Surrogate-model predictions

| Crystal | Method | Remark | Result |
|---|---|---|---|
| orthorhombic V6Si5(010) on orthorhombic GeSe(100) | ML-estimated r2SCAN+rVV10 | this method failed a lab check: work of separation | work of separation (WoS) 1.74 J/m^2 |
| orthorhombic As2O5(100) on rhombohedral LiRhO2(10-14) | ML-estimated r2SCAN+rVV10 | - | work of separation (WoS) 1.98 J/m^2 |
| MAX-phase Ti2GaN(10-11) on cubic YSb(100) | ML-estimated r2SCAN+rVV10 | - | work of separation (WoS) 1.4 J/m^2 |
| fcc Ac(100) on cubic YPd3(100) | ML-estimated r2SCAN+rVV10 | - | work of separation (WoS) 3.4 J/m^2 |
| bcc Li(110) on tetragonal Y2BiO2(101) | ML-estimated r2SCAN+rVV10 | - | work of separation (WoS) 1.49 J/m^2 |
| hexagonal Ru(10-10) on monoclinic AsS2(100) | ML-estimated r2SCAN+rVV10 | this method failed a lab check: work of separation | work of separation (WoS) 3.31 J/m^2 |
| film of AgMg(110) on anti-anatase-type Mo2N(001) | ML-estimated r2SCAN+rVV10 | this method has passed no lab check, and failed one on pairs that react | interfacial cleavage energy 2.23 J/m^2 |
| tetragonal AgAlSe2(101) on cubic C(110) | ML-estimated r2SCAN+rVV10 | - | work of separation (WoS) 1.38 J/m^2 |
| cubic CoSi2(110) on hexagonal NiSb(10-11) | ML-estimated r2SCAN+rVV10 | - | work of separation (WoS) 2.79 J/m^2 |
| rhombohedral B13C2(01-12) on cubic ZnS(100) | ML-estimated r2SCAN+rVV10 | this method failed a lab check: work of separation | work of separation (WoS) 2.92 J/m^2 |
| P6/mmm NbAu2(11-20) on P63/mmc WSe2(0001) | ML-estimated r2SCAN+rVV10 | this method failed a lab check: work of separation | work of separation (WoS) 1.09 J/m^2 |
| tetragonal CoPt(100) on hexagonal CdS(0001)A | ML-estimated r2SCAN+rVV10 | this method failed a lab check: work of separation | work of separation (WoS) 1.96 J/m^2 |
| monoclinic ZrSe3(101) on orthorhombic GeS(100) | ML-estimated r2SCAN+rVV10 | - | work of separation (WoS) 0.3 J/m^2 |
| tetragonal SrWO4(112) on c-BN(110) | ML-estimated r2SCAN+rVV10 | - | work of separation (WoS) 1.08 J/m^2 |
| bcc Cs(110) on α-Ti3SiC2(0001) | ML-estimated r2SCAN+rVV10 | - | work of separation (WoS) 1.14 J/m^2 |
| tetragonal YB4(001) on cubic YZn(100) | ML-estimated r2SCAN+rVV10 | - | work of separation (WoS) 5.69 J/m^2 |